{"formula": "Hf-doped Ni at 850 K", "xc": "ML-r²SCAN", "free energy of segregation to grain boundaries [eV]": -0.88}